Estimates, from a fitted model

# ML-estimated energy of formation [eV/atom]; ML-estimated bulk modulus [gigapascals]
CoGe$_{3}$ = -0.11 118
MgP$_{2}$ = -0.53 51
Tl$_{4}$S$_{6}$ = -0.24 23.9
CdNi$_{2}$ = -0.02 140
Ca$_{2}$NiMoO$_{6}$ = -2.51 148
NbBi$_{3}$Cl$_{2}$O$_{6}$ = -1.77 54
AgCO = -0.33 47.1
NaAlH2CS5 = -0.61 15.2
rhombohedral Mn$_{5}$C$_{4}$ (R$\bar{3}$m) = -0.10 211
Zn$_{0.95}$Mg$_{0.05}$Te = -0.62 49.6
Fe$_{1.07}$Te$_{0.97}$S$_{0.03}$ = -0.15 34.6
K$_{3}$GaFe$_{3}$F$_{15}$ = -2.80 44.3
CuPdO$_{3}$ = -0.55 137
Se2O3 = -0.78 26.2
Sc(NaS)3 = -1.65 38.4
TiSnTe$_{6}$ = -0.41 28.9